Estimates for ideal, clean interfaces

Q: What does ML-estimated r2SCAN+rVV10 give for I4/mmm Ba3In2O6(001) on P-3m1 La2O2S(01-11)?
A: The ideal work of separation is 0.57 J/m^2.

Task: estimate the ML-estimated r2SCAN+rVV10 result for Cmcm NbB(010) on top of I4$_1$/amd YVO$_4$(100) (remark: this method failed a lab check: work of separation).
Answer: ideal work of separation 1.99 J/m^2

Task: estimate the ML-estimated r2SCAN+rVV10 result for Fm-3m RbBr(100) on top of P4/nmm LiOH(001).
Answer: ideal work of separation 0.28 J/m^2

Q: What does ML-estimated r2SCAN+rVV10 give for C2/c ZrMo$_2$O$_8$(20-1) on top of Pmn2$_1$ Cu$_2$CdSiSe$_4$(010)?
A: The ideal work of separation is 0.52 J/m^2.

Task: estimate the ML-estimated r2SCAN+rVV10 result for I4$_1$/amd Sn(100) on top of R-3m KLaS$_2$(10-14) (remark: this method failed a lab check: work of separation).
Answer: ideal work of separation 0.48 J/m^2

Task: estimate the ML-estimated r2SCAN+rVV10 result for P-62m Pt$_2$Ge(10-10) on top of I4/mcm W$_5$Si$_3$(110).
Answer: ideal work of separation 3.83 J/m^2

Q: What does ML-estimated r2SCAN+rVV10 give for P-6m2 MoC(10-10) on top of Fm-3m NbC(100)?
A: The ideal work of separation is 2.86 J/m^2.

Task: estimate the ML-estimated r2SCAN+rVV10 result for Fd-3m LiZn(100) on top of Pm-3m HoTl(100).
Answer: ideal work of separation 1.87 J/m^2